Machine-learning estimates, not calculations

{"compound": "Pb(111) deposited on BeO(0001)A", "method": "surrogate r2SCAN+rVV10", "remark": "this method failed a lab check: work of separation", "work of separation [J/m²]": 0.6}
{"compound": "MgRh₂O₄(110) deposited on orthorhombic SrZrO₃(001)", "method": "surrogate r2SCAN+rVV10", "work of separation [J/m²]": 2.9}